Properties predicted by machine learning:

With ML-r2SCAN, we obtain for As2Sb (P1) a hole effective mass of 0.41 m_e.

Calculations on TlCa2Cl5 (Cc) with ML-r²SCAN+rVV10 yield a hole effective mass of 4.0 m_e.